Output of a DFT surrogate for real and hypothetical materials:

Calculations on amorphous Bi75Sb25 oxide with ML-r2SCAN with HSE06's shift (remark: a learned potential made the glass; this method failed a lab check) yield an estimated Tauc band gap of 3.2 eV.